Learned estimates of DFT results for possibly hypothetical materials (not simulated directly).

The (20-1) surface of Ta4GeSi7 [P-1] was studied in ML-DFT-r2SCAN, where its work function Φ equals 4.54 eV. Within ML-DFT-r2SCAN, a FeCoB$_{2}$(0 0 1) slab [Amm2] is found to have a work function Φ of 4.70 eV. an YGe(1 0 1) slab [Pnma] was studied in ML-DFT-r2SCAN, where its work function Φ equals 2.92 eV. Within ML-DFT-r2SCAN, the (001) surface of BaPd2InAl [P4/nmm] is found to have a work function Φ of 2.05 eV.